# Estimates from a network trained on simulations for real and hypothetical materials

ML-r2SCAN with HSE06 band edges run on La2S5Sn in Pbam, H_S (remark: further charges may be stable) finished: transition level above valence band (+1/0) = 0.54 eV
ML-HSE run on S0.62As0.29Si0.09 glass (remark: a learned potential made the glass) finished: predicted gap without tail states = 2.95 eV